Estimated by a model fitted to DFT

According to ML-r2SCAN+rVV10, cubic TiRe(110)/tetragonal ZrAl₃(101) has a work of separation of 4.03 J/m².

At the ML-r2SCAN+rVV10 level, P21212 Pd7Se4(010) on Pmmn Cu3Sn(001) shows a work of separation of 2.06 J/m².

At the ML-r2SCAN+rVV10 level, hexagonal WB₂(0001)/hexagonal WC(10-11) shows a work of separation of 5.46 J/m².

At the ML-r2SCAN+rVV10 level, the CuZn(110)/B-terminated MgB₂(10−14) interface (remark: this method has passed no lab check, and failed one on pairs that react) shows a work of separation of 2.1 J/m².

At the ML-r2SCAN+rVV10 level, cubic LaPt₂(110)/rhombohedral ZnSnF₆(01-12) (remark: this method failed a lab check: work of separation) shows a work of separation of 2.81 J/m².

According to ML-r2SCAN+rVV10, tetragonal Hf₃Ge₂(110)/tetragonal CaCrO₄(101) (remark: this method failed a lab check: work of separation) has a work of separation of 2.81 J/m².

At the ML-r2SCAN+rVV10 level, orthorhombic Pd₇Se₄(010)/hexagonal AuSn(10-10) shows a work of separation of 1.88 J/m².

According to ML-r2SCAN+rVV10, hexagonal Ti₃AlC₂(0001)/cubic LaRh₂(110) has a work of separation of 4.15 J/m².

According to ML-r2SCAN+rVV10, monoclinic Cu₂SiS₃(010)/cubic SrS(100) has a work of separation of 0.48 J/m².

According to ML-r2SCAN+rVV10, P-6m2 LiPd(0001) on P63/mcm Ti5Si3(0001) has a work of separation of 3.8 J/m².

At the ML-r2SCAN+rVV10 level, monoclinic Cu₆Sn₅(100)/cubic LiZnP(110) (remark: this method failed a lab check: work of separation) shows a work of separation of 1 J/m².

At the ML-r2SCAN+rVV10 level, cubic Si(100)/cubic MgS(100) shows a work of separation of 0.43 J/m².